Task: estimate the ML-r2SCAN+rVV10 result for LiSnGe2Si5As2 in P1.
Answer: tensile modulus 73 GPa

Q: What does ML-DFT-r2SCAN give for Sc2CuGe in R-3m?
A: The tensile modulus is 111 GPa.

Task: estimate the ML-r2SCAN+rVV10 result for Y5Si2Sb2 in Cmce.
Answer: tensile modulus 99 GPa

Task: estimate the ML-DFT-r2SCAN result for P2Se2O9 in Cc.
Answer: tensile modulus 105 GPa